Surrogate-model predictions

P6/mmm LaGa2(10-11) on P42/mnm MgF2(110) by ML-r²SCAN+rVV10 (remark: this method failed a lab check: work of separation) → work of separation 0.6 J/m²
Y(0001) on a Ta-terminated TaN(0001) (tungsten carbide type) substrate by ML-r²SCAN+rVV10 (remark: this method has passed no lab check, and failed one on pairs that react) → work of separation 3.5 J/m²
Ti2Se(010) on Os(10-11) by ML-r²SCAN+rVV10 → work of separation 4.6 J/m²
TiB2(10-12) on V8N(110) by ML-r²SCAN+rVV10 → work of separation 6.5 J/m²